Estimates from a network trained on simulations (not calculations)

Task: estimate the ML-r2SCAN result for amorphous Ge66Ti18Al16 oxynitride with 37% N (remark: a learned potential made the glass).
Answer: formation energy per atom -1.79 eV atom⁻¹

Q: What does ML-r2SCAN give for LaRhPdSi2 in I-4m2, No. 119?
A: The ΔEf is -0.98 eV atom⁻¹.

Q: What does ML-r²SCAN+rVV10 give for Fddd TiGe2(010) on P4/nmm BiOF(001) (remark: this method failed a lab check)?
A: The separation work is 0.60 J m-2.

Q: What does ML-r²SCAN+rVV10 with HSE06 band edges give for Pbcn W2C(010) on P-3m1 HfS2(0001) (remark: this method failed a lab check)?
A: The electron Schottky barrier is 0.28 eV.

Task: estimate the ML-r2SCAN result for Y4InSe3 in Pm-3m, No. 221.
Answer: ρ(300 K) 28.6 uOhm cm

Task: estimate the ML-r2SCAN result for Sr2B2O5 in P-1, No. 2.
Answer: conduction-band effective mass 0.54 m₀

Task: estimate the ML-HSE06 result for the point defect Al_Ca in Ba2CaAl2As4 in C2/m, No. 12 (remark: further charges may be stable).
Answer: donor level (+/0) above Ev 0.81 eV

Task: estimate the ML-r2SCAN result for amorphous Al68Si23Sc9 oxide (remark: a learned potential made the glass).
Answer: estimated band gap (tail states included) 4.32 eV

Q: What does ML-r2SCAN give for the neutral point defect v_Ba in Ba5(BO3)3F in Pnma, No. 62 (Ba-rich growth conditions)?
A: The ΔEf is 8.75 eV.

Task: estimate the ML-r²SCAN+rVV10 with HSE06 band edges result for Au(001) on LiGaO2(010) (β-NaFeO2 structure).
Answer: electron Schottky barrier 2.20 eV

Task: estimate the ML-r2SCAN result for Pd9Sb2Te in P4/mmm, No. 123.
Answer: plasma energy ħω_p 3.85 eV

Q: What does ML-HSE06 give for Dy8CoGa3 in P63mc, No. 186 (remark: 4f levels left out)?
A: The estimated energy gap is 0.00 eV.

Q: What does ML-r2SCAN give for Th2Pt2In in P4/mbm, No. 127?
A: The shear modulus μ is 39.2 GPa.

Q: What does ML-HSE06+SOC give for the CdSe/Cd0.1875Mg0.8125Se0.9375Te0.0625 heterojunction (substrate: AlAs0.25Sb0.75(001)) (remark: this method failed a lab check)?
A: The valence band offset ΔEv (positive if lower in Cd0.1875Mg0.8125Se0.9375Te0.0625) is 0.41 eV.

Task: estimate the ML model of the study of adsorption in HSE06 (starting from r²SCAN's structures) result for a (10-1) slab of Mg3Ga2P4 in C2/c, No. 15.
Answer: CO adsorption energy (HSE06) -0.32 eV

Q: What does an ML model of a learned potential give for amorphous SiAlYOxNy (Si:Al:Y = 40:37:23, O:N = 75:25)?
A: The ρ is 3.44 g/cc.

Task: estimate the ML-r²SCAN+rVV10 with HSE06 band edges result for the point defect Li_Hg in HgIn4Sb4Te in R3m, No. 160 (remark: further charges may be stable).
Answer: acceptor level (0/-) above Ev 0.01 eV

Task: estimate the ML-r²SCAN+rVV10 result for Ge2BI2 in P-3m1.
Answer: shear modulus μ 19.8 GPa

Task: estimate the ML-HSE06 result for amorphous SiAlTaOxNy (Si:Al:Ta = 66:25:9, O:N = 65:35) (remark: a learned potential made the glass).
Answer: estimated band gap (tail states included) 3.86 eV

Q: What does ML-r2SCAN give for GeAu2O4 in I41/amd, No. 141?
A: The estimated energy gap is 0.77 eV.

Q: What does ML-r2SCAN give for Y3Pd4Sn6 in Pnma, No. 62?
A: The ΔEf is -0.77 eV atom⁻¹.

Task: estimate the ML-r²SCAN+rVV10 result for a (1-14) slab of C11H19NO in P-1, No. 2.
Answer: IP 4.99 eV

Q: What does ML-r2SCAN give for GdAl3B2Ir5 in Fddd, No. 70?
A: The plasma energy ħω_p is 2.96 eV.

Task: estimate the ML-r2SCAN result for SrRuH8 in P31c, No. 159.
Answer: estimated energy gap 3.68 eV